These calculated values have been blurred a little, so none is exact

Q: What does approximate DFT-HSE06 give for a substitutional B impurity adjacent to Fe in an interstitial position in Si?
A: The E_b (B_Si′ + Feᵢ• + h⁺ -> (B_Si–Feᵢ)•, positive if bound) is 0.93 eV.

Q: What does approximate DFT-HSE06 give for substitutional C on the O site adjacent to substitutional Zn on the Ga site in monoclinic Ga₂O₃?
A: The E_b (neutral pair from neutral constituents, positive if bound) is 1.88 eV.

Task: estimate the approximate DFT-HSE06 result for substitutional Mg on the Ga site adjacent to a Ga-site vacancy in GaN (remark: the host may rearrange around Mg_Ga–v_Ga(0); Mg_Ga–v_Ga can rearrange into a lower defect).
Answer: E_b (neutral pair from neutral constituents, positive if bound) 0.75 eV

Task: estimate the approximate DFT-HSE06 result for C on O's site next to Mg on Hf's site in HfO2 (Pca21) (remark: the host may rearrange around Mg_Hf(0)).
Answer: E_b (neutral pair from neutral constituents, positive if bound) 5.14 eV

Task: estimate the approximate DFT-HSE06 result for F on O's site next to Ti on Al's site in α-Al2O3 (R-3c).
Answer: E_b (F_O• + Ti_Al• -> (F_O–Ti_Al)••, positive if bound) -0.38 eV

Task: estimate the approximate DFT-HSE06 result for Be on Al's site next to O on As's site in zinc-blende AlAs (F-43m).
Answer: E_b (Be_Al′ + O_As• -> (Be_Al–O_As)×, positive if bound) 1.12 eV

Q: What does approximate DFT-HSE06 give for substitutional Ge on the Al site adjacent to substitutional Y on the Al site in AlN?
A: The E_b (neutral pair from neutral constituents, positive if bound) is 0.78 eV.

Task: estimate the approximate DFT-HSE06 result for substitutional F on the O site adjacent to substitutional Zr on the La site in hexagonal La₂O₃ (P3̄m1, trigonal).
Answer: E_b (F_O• + Zr_La′ -> (F_O–Zr_La)×, positive if bound) 0.02 eV